Surrogate-model predictions

## defect chalcopyrite ZnIn2Te4(100) grown on cubic FeSi(100)
surrogate r2SCAN+rVV10 results
work of separation (WoS): 1.1 J m⁻²

## AlB2-type ThNi2(10-11) grown on α-SnWO4(010)
surrogate r2SCAN+rVV10 results
remark: this method failed a lab check: work of separation
work of separation (WoS): 2.1 J m⁻²

## hcp Os(10-11) grown on bcc K(100)
surrogate r2SCAN+rVV10 results
work of separation (WoS): 1.4 J m⁻²

## orthorhombic SrNbO3(100) grown on monoclinic Bi2In4S9(001)
surrogate r2SCAN+rVV10 results
remark: this method failed a lab check: work of separation
work of separation (WoS): 2 J m⁻²

## Fm-3m PbTe(111) on P42/mnm TiO2(101)
surrogate r2SCAN+rVV10 results
work of separation (WoS): 0.4 J m⁻²

## orthorhombic NiSi(111) grown on orthorhombic P(010)
surrogate r2SCAN+rVV10 results
remark: this method failed a lab check: work of separation
work of separation (WoS): 1.7 J m⁻²

## hexagonal Ru(0001) grown on tetragonal NbAs(103)
surrogate r2SCAN+rVV10 results
work of separation (WoS): 3.5 J m⁻²

## α-SnWO4(010) grown on perovskite YCrO3(001)
surrogate r2SCAN+rVV10 results
work of separation (WoS): 0.7 J m⁻²

## hexagonal Sr(10-10) grown on hexagonal Cd(10-10)
surrogate r2SCAN+rVV10 results
work of separation (WoS): 1.5 J m⁻²

## film of Na(110) on MgWO4(010)
surrogate r2SCAN+rVV10 results
remark: this method failed a lab check: a work of adhesion's change between two substrates
interfacial cleavage energy: 0.6 J m⁻²

## R-3m Y2C(0001) on P4/mmm TiAl(101)
surrogate r2SCAN+rVV10 results
work of separation (WoS): 2.6 J m⁻²

## fcc Th(100) grown on orthorhombic SrHfO3(010)
surrogate r2SCAN+rVV10 results
remark: this method failed a lab check: work of separation
work of separation (WoS): 1.4 J m⁻²

## C49 ZrSi2(010) grown on B2 TiRe(110)
surrogate r2SCAN+rVV10 results
work of separation (WoS): 5.2 J m⁻²

## Pmn21 WTe2(001) on Fm-3m DyH2(111)
surrogate r2SCAN+rVV10 results
work of separation (WoS): 1.1 J m⁻²

## P63/mmc Nb2GaC(0001) on P6/mmm SrPd5(10-10)
surrogate r2SCAN+rVV10 results
work of separation (WoS): 4.8 J m⁻²

## tetragonal Zr3Te(100) grown on hexagonal MoN(10-10)
surrogate r2SCAN+rVV10 results
work of separation (WoS): 3.3 J m⁻²